{"formula": "tetragonal Rb3Cd2F2Cl5", "sg": "I4/mmm", "xc": "ML-r2SCAN+rVV10 shifted to the HSE06 gap", "refractive index at long wavelengths": 1.6}
{"formula": "monoclinic Ba2CeAg5S6", "sg": "C2/m", "xc": "ML-r2SCAN shifted to the HSE06 gap", "refractive index at long wavelengths": 2.4}
{"formula": "monoclinic C16H16BrNO2", "sg": "Pm", "xc": "ML-r2SCAN+rVV10 shifted to the HSE06 gap", "refractive index at long wavelengths": 1.8}
{"formula": "monoclinic Sr3GaIrO6", "sg": "C2/c", "xc": "ML-r2SCAN shifted to the HSE06 gap", "refractive index at long wavelengths": 2.0}
{"formula": "Sr3Nb6Si4O26", "sg": "P-62m", "xc": "ML-r2SCAN shifted to the HSE06 gap", "refractive index at long wavelengths": 2.0}
{"formula": "cubic CsAt", "sg": "Pm-3m", "xc": "ML-r2SCAN shifted to the HSE06 gap+SOC", "refractive index at long wavelengths": 1.9}
{"formula": "monoclinic Se9H9FRb2O", "sg": "C2/m", "xc": "ML-r2SCAN+rVV10 shifted to the HSE06 gap", "refractive index at long wavelengths": 2.1}
{"formula": "HgS2", "sg": "P21/c", "xc": "ML-r2SCAN shifted to the HSE06 gap", "refractive index at long wavelengths": 2.6}
{"formula": "AlTiTaO6", "sg": "P42nm", "xc": "ML-r2SCAN shifted to the HSE06 gap", "refractive index at long wavelengths": 2.2}
{"formula": "K2VO2(SO4)2", "sg": "P21/c", "xc": "ML-r2SCAN shifted to the HSE06 gap", "refractive index at long wavelengths": 1.6}
{"formula": "monoclinic MnLaS2Br", "sg": "C2/m", "xc": "ML-r2SCAN+rVV10 shifted to the HSE06 gap", "refractive index at long wavelengths": 2.3}
{"formula": "ScWO4Cl", "sg": "C2/m", "xc": "ML-r2SCAN shifted to the HSE06 gap", "refractive index at long wavelengths": 1.9}
{"formula": "Sr3ZrSb4O15", "sg": "P4bm", "xc": "ML-r2SCAN shifted to the HSE06 gap", "refractive index at long wavelengths": 1.9}
{"formula": "SnTeO4", "sg": "C2/m", "xc": "ML-r2SCAN+rVV10 shifted to the HSE06 gap", "refractive index at long wavelengths": 2.2}
{"formula": "triclinic C8H12CdCl2N6O6", "sg": "P-1", "xc": "ML-r2SCAN+rVV10 shifted to the HSE06 gap", "refractive index at long wavelengths": 1.7}
{"formula": "monoclinic C12H14NaF6Nb6Sb", "sg": "C2/c", "xc": "ML-r2SCAN+rVV10 shifted to the HSE06 gap", "refractive index at long wavelengths": 2.4}
{"formula": "monoclinic H30SN10O10", "sg": "C2", "xc": "ML-r2SCAN+rVV10 shifted to the HSE06 gap", "refractive index at long wavelengths": 1.52}
{"formula": "CsLiMgSn", "sg": "Amm2", "xc": "ML-r2SCAN shifted to the HSE06 gap", "refractive index at long wavelengths": 3.6}
{"formula": "monoclinic K2SnHF7", "sg": "P21/m", "xc": "ML-r2SCAN shifted to the HSE06 gap", "refractive index at long wavelengths": 1.39}
{"formula": "triclinic C10H14Br2ClN", "sg": "P-1", "xc": "ML-r2SCAN+rVV10 shifted to the HSE06 gap", "refractive index at long wavelengths": 1.7}
{"formula": "Na3YBi2Se6", "sg": "C2/m", "xc": "ML-r2SCAN shifted to the HSE06 gap", "refractive index at long wavelengths": 2.8}
{"formula": "tetragonal Ba5Au2O8", "sg": "I4/mmm", "xc": "ML-r2SCAN shifted to the HSE06 gap", "refractive index at long wavelengths": 2.1}
{"formula": "monoclinic O12H8N4S4Ni", "sg": "C2/c", "xc": "ML-r2SCAN+rVV10 shifted to the HSE06 gap", "refractive index at long wavelengths": 1.6}
{"formula": "tetragonal Mg2CoH5", "sg": "I4mm", "xc": "ML-r2SCAN shifted to the HSE06 gap", "refractive index at long wavelengths": 2.5}